Properties predicted by machine learning for known or invented materials (not first-principles results):

We ran ML-r²SCAN on Rb2SrCr2O8 (R-3m) and found that its electronic permittivity is 3.1.
When tetragonal Sr4Sb2S (I-42d, no. 122) is calculated with ML-r²SCAN, the electronic permittivity by r2SCAN is 7.6.
We ran ML-HSE06 on triclinic Ti2Zn5Sn3N10 (P-1, no. 2) and found that its electronic permittivity is 6.3.
We ran ML-r2SCAN+rVV10 and HSE06 on C12H8CdN2O3S2 (P-1) and found that its electronic permittivity is 3.3.
We ran ML-r²SCAN on monoclinic Sr4Ca2Y2Te4Se5 (P2_1/c, no. 14) and found that its electronic permittivity is 5.8.
We ran ML-HSE06 on Na7Ho7AgBF32 (P3m1) and found that its electronic permittivity is 2.1.
When cubic ordered Al0.25In0.5Ga0.25As (P-43m, no. 215) is calculated with ML-r2SCANh, the electronic permittivity is 10.
We ran ML-HSE06 on Ca3MnC3O10 (P-1) and found that its electronic permittivity is 2.8.
We ran ML-HSE06 on Cd2Mn2OSe2F2 (I4/mmm) and found that its electronic permittivity is 5.5.
We ran ML-HSE06 on tetragonal Sr4GeS2 (I4_1/amd, no. 141) and found that its electronic permittivity is 7.8.
When cubic Ag3Sn5P6 (I-43m, no. 217) is calculated with ML-r²SCAN, the electronic permittivity is 17.
We ran ML-HSE06 on BaAlSiH (P-1) and found that its electronic permittivity is 11.
When triclinic Hf6O12(O2) (P-1, no. 2) is calculated with ML-r²SCAN, the electronic permittivity by r2SCAN is 4.4.
We ran ML-HSE06 on GdAl4Cu5B2O17 (P-4) and found that its electronic permittivity is 4.8.
When monoclinic Cu2ZnGeO4 (C2/m, no. 12) is calculated with ML-HSE06, on the structure from r2SCANh, the electronic permittivity in HSE06 is 4.7.
When monoclinic Ca2GeMoO6 (P2_1/c, no. 14) is calculated with ML-HSE06, on the structure from r2SCAN+U+rVV10, the electronic permittivity is 4.6.